Surrogate-model predictions

{"compound": "YZn(110)/Li3PO4(100) interface", "method": "ML-predicted r2SCAN+rVV10", "remark": "this method failed a lab check: work of separation", "interfacial work of separation [J/m^2]": 1.23}
{"compound": "K2PdCl6(111)/rhombohedral InSe(0001) interface", "method": "ML-predicted r2SCAN+rVV10", "interfacial work of separation [J/m^2]": 0.24}
{"compound": "I41/amd Sn(110) on Fm-3m TaC(100)", "method": "ML-predicted r2SCAN+rVV10", "interfacial work of separation [J/m^2]": 1.13}
{"compound": "I4/mcm Pt3Ge(101) on R-3m KLaTe2(0001)", "method": "ML-predicted r2SCAN+rVV10", "remark": "this method failed a lab check: work of separation", "interfacial work of separation [J/m^2]": 0.4}
{"compound": "K2Te(111)/SrAl4O7(110) interface", "method": "ML-predicted r2SCAN+rVV10", "interfacial work of separation [J/m^2]": 0.72}
{"compound": "R-3m Sb(0001) on Pbam Y4C5(010)", "method": "ML-predicted r2SCAN+rVV10", "interfacial work of separation [J/m^2]": 1.31}
{"compound": "SrSb2O6(11-20)/GaGeTe(0001) interface", "method": "ML-predicted r2SCAN+rVV10", "interfacial work of separation [J/m^2]": 0.34}
{"compound": "Sc2C(0001)/LaSn3(100) interface", "method": "ML-predicted r2SCAN+rVV10", "interfacial work of separation [J/m^2]": 2.55}
{"compound": "ZrRu(100)/NaBr(100) interface", "method": "ML-predicted r2SCAN+rVV10", "remark": "this method failed a lab check: work of separation", "interfacial work of separation [J/m^2]": 0.81}
{"compound": "FeNi3(111)/Mo5Si3(110) interface", "method": "ML-predicted r2SCAN+rVV10", "interfacial work of separation [J/m^2]": 4.22}
{"compound": "Hf(10-11)/Pd5B2(100) interface", "method": "ML-predicted r2SCAN+rVV10", "interfacial work of separation [J/m^2]": 4.12}
{"compound": "FePt(001)/Ni3C(11-23) interface", "method": "ML-predicted r2SCAN+rVV10", "interfacial work of separation [J/m^2]": 4.56}
{"compound": "Ti2C(111)/hexagonal Si3N4(10-10) interface", "method": "ML-predicted r2SCAN+rVV10", "remark": "this method failed a lab check: work of separation", "interfacial work of separation [J/m^2]": 4.4}
{"compound": "MgTe2(100)/RuIn3(001) interface", "method": "ML-predicted r2SCAN+rVV10", "interfacial work of separation [J/m^2]": 1.6}
{"compound": "Pt2B(0001)/BaI2(001) interface", "method": "ML-predicted r2SCAN+rVV10", "remark": "this method failed a lab check: work of separation", "interfacial work of separation [J/m^2]": 0.99}
{"compound": "ZrSi2(001)/Li(110) interface", "method": "ML-predicted r2SCAN+rVV10", "interfacial work of separation [J/m^2]": 1.82}